Within ML-r²SCAN with HSE06's shift, amorphous Ta58Y24La18 oxynitride with 13% N (remark: a learned potential made the glass; this method failed a lab check) is found to have a predicted optical band gap (Tauc) of 4.09 eV. Within ML-DFT-r2SCAN, Si<sub>3</sub>As<sub>4</sub> (#121) is found to have a high-frequency dielectric constant ε<sub>∞</sub> (r2SCAN) of 13.0. Within ML-DFT-r2SCAN, Mg-doped Ni at 800 K is found to have a ΔG<sub>seg</sub> (bulk → GB) of -0.55 eV. ZrRuTh (#189) was studied in ML-DFT-r2SCAN, where its electron-phonon resistivity at 300 K equals 77 μΩ cm. CaYAlO<sub>4</sub> (CALYO) (#39) was studied in ML-DFT-r2SCAN, where its average linear thermal expansion coefficient at 300 K equals 8.9 ppm/°C. Mg<sub>Al</sub> in Mg<sub>2</sub>Al<sub>2</sub>SeS<sub>3</sub> (#5) was studied in ML-DFT-HSE06 (remark: further charges may be stable), where its (0/1+) donor level above the valence band equals 0.42 eV. Within ML-HSE06+D3, anticotunnite cesium sulfide is found to have an enthalpy of formation of -1.17 eV atom⁻¹. melt-quenched amorphous La<sub>0.4</sub>W<sub>0.32</sub>Ga<sub>0.28</sub>O<sub>1.98</sub> was studied in ML-r²SCAN+rVV10 (remark: a learned potential made the glass), where its Young's modulus E equals 61 GPa. Within ML-DFT-r2SCAN, WTiZnO<sub>6</sub> (#163) is found to have a G of 62 GPa. Within ML-r²SCAN+U, with HSE06's ε∞, MnAl2SiNi2O9 (Cm) is found to have a static dielectric constant of 10.5. the AlGa<sub>3</sub>N<sub>4</sub>(010) [wurtzite (11-20)]/Si(110) interface, lattice match 3 was studied in ML-r²SCAN+rVV10 with HSE06 band edges, where its valence band offset E<sub>v</sub>(AlGa<sub>3</sub>N<sub>4</sub>) − E<sub>v</sub>(Si) equals -2.04 eV. CuLa<sub>3</sub> (#62) was studied in ML-r²SCAN+rVV10, where its enthalpy of formation equals -0.07 eV atom⁻¹. Within ML-r²SCAN and r²SCAN+rVV10, SnAg<sub>2</sub>Te<sub>2</sub>S (#36) is found to have an electronic contribution to the dielectric constant of 11.9. Within ML-DFT-r2SCAN, Al<sub>2</sub>Ag<sub>2</sub>Ca<sub>2</sub>Ba (#166) is found to have a predicted E<sub>g</sub> of 0.00 eV. PuNpCs<sub>2</sub>Se<sub>4</sub> (#10) was studied in ML-DFT-HSE06, where its predicted E<sub>g</sub> equals 1.37 eV. a-Al<sub>2</sub>O<sub>3</sub> with a GaZr metal gate, with 4.5 O/nm² at the interface was studied in ML-DFT-r2SCAN (remark: a learned potential made the glass; this method failed a lab check), where its effective work function equals 4.05 eV. Within ML-r²SCAN+rVV10, PtNa<sub>2</sub>S<sub>2</sub> (#36) is found to have a CBM effective mass of 0.66 m_e. V<sub>Mg</sub><sup>0</sup> in Mn<sub>2</sub>MgO<sub>6</sub> (#136) (Mg-rich growth conditions) was studied in ML-DFT-r2SCAN, where its energy of formation equals 8.22 eV. Within ML-DFT-r2SCAN, melt-quenched amorphous Hf<sub>0.54</sub>In<sub>0.46</sub>O<sub>1.77</sub> (remark: a learned potential made the glass) is found to have a total dielectric constant (electronic + ionic) of 18.0. Yb2W3Si4 (I4/mmm) was studied in ML-DFT-r2SCAN, where its bare plasma frequency ω<sub>pl</sub> equals 2.10 eV. Within ML-DFT-r2SCAN, Ga<sub>2</sub>Mn<sub>4</sub>Pd<sub>5</sub>Be<sub>2</sub>Ge<sub>5</sub>O<sub>24</sub> (#1) is found to have a predicted E<sub>g</sub> of 0.75 eV. Within ML-DFT-r2SCAN, Rh<sub>3</sub>Co<sub>5</sub>V<sub>2</sub>Ti<sub>4</sub> (#221) (remark: without LO-TO splitting) is found to have a highest Γ-point phonon frequency of 293 1/cm. Within ML-r²SCAN+rVV10, Ca2SnGeTe4 (P2/m) is found to have a CBM effective mass of 0.267 m_e. Within ML-DFT-r2SCAN, Hf and V on each other's sites in HfVFe (Cmcm) (charge: 0) is found to have an antisite pair formation energy (nearby sites) of 1.00 eV. InZn<sub>14</sub>Ag (#71) was studied in ML-DFT-r2SCAN, where its predicted E<sub>g</sub> equals 0.00 eV. Cd2PuRuO6 (C2) was studied in ML-r²SCAN+U, where its predicted E<sub>g</sub> equals 0.38 eV. Within ML-r²SCAN+rVV10, C2/c Cu6Sn5(001) on I222 Ag2BaSnS4(001) (remark: this method failed a lab check) is found to have a work of separation W<sub>sep</sub> of 0.84 J/m2. Within ML-DFT-HSE06, GeAu<sub>2</sub>CSe<sub>4</sub> (#115) is found to have a predicted E<sub>g</sub> of 0.00 eV. Within ML-DFT-r2SCAN, SrPdS<sub>2</sub>O<sub>6</sub> (#2) is found to have a CBM effective mass of 4.6 m_e. Within ML-DFT-r2SCAN, HfZrPbBaO<sub>6</sub> (#99) is found to have a high-frequency dielectric constant ε<sub>∞</sub> (r2SCAN) of 5.01. melt-quenched amorphous Ge<sub>0.22</sub>Si<sub>0.04</sub>Te<sub>0.51</sub>Se<sub>0.23</sub> was studied in an ML model of a learned potential, where its mass density ρ<sub>m</sub> equals 4.81 g/cm^3. Within ML-DFT-r2SCAN, amorphous Sb oxynitride with 5% N (remark: a learned potential made the glass) is found to have a ΔE<sub>f</sub> of -1.62 eV atom⁻¹.